Estimated by a model fitted to DFT

Formula & Functional & Remark & Interface separation energy [J/m^2] \\
\hline
film of rhodium monotelluride (10-10) (P6$_{3}$/mmc) on bismuth oxytelluride (101) (I4/mmm) & ML-r²SCAN+rVV10 & this method failed a lab check: work of separation & 0.3 \\
film of PtAl(110) (P2$_{1}$3) on ZrNi$_{3}$(10-11) (P6$_{3}$/mmc) & ML-r²SCAN+rVV10 & - & 3.7 \\
film of silver(110) (Fm-3m) on LaRh$_{2}$(110) (Fd-3m) & ML-r²SCAN+rVV10 & - & 2.3 \\
film of barium metaplumbate (001) (Imma) on MgRh$_{2}$O$_{4}$(110) (Fd-3m) & ML-r²SCAN+rVV10 & - & 2.7 \\
Fm-3m Al(110) on Pm-3m NdCd(100) & ML-r²SCAN+rVV10 & - & 2.3 \\
film of SrNb$_{4}$O$_{6}$(001) (P4/mmm) on lanthanum(100) (Fm-3m) & ML-r²SCAN+rVV10 & - & 1.9 \\
film of yttrium dihydride (111) (Fm-3m) on CaIn$_{2}$P$_{2}$(0001) (P6$_{3}$/mmc) & ML-r²SCAN+rVV10 & this method failed a lab check: work of separation & 1.5 \\
film of ruthenium(10-11) (P6$_{3}$/mmc) on zinc germanium nitride (100) (Pna2$_{1}$) & ML-r²SCAN+rVV10 & this method failed a lab check: work of separation & 2.8 \\
film of silver thiophosphate (010) (Pmn2$_{1}$) on RbSmSe$_{2}$(0001) (R-3m) & ML-r²SCAN+rVV10 & - & 0.3 \\
film of tetrairon nitride (100) (Pm-3m) on palladium diarsenide (100) (Pa-3) & ML-r²SCAN+rVV10 & - & 3.1 \\
film of ruthenium diphosphide (001) (Pnnm) on 4H silicon carbide (10-10) & ML-r²SCAN+rVV10 & - & 3.4 \\
Fm-3m Cu(100) on P63/mmc Tl(10-10) & ML-r²SCAN+rVV10 & - & 1.7 \\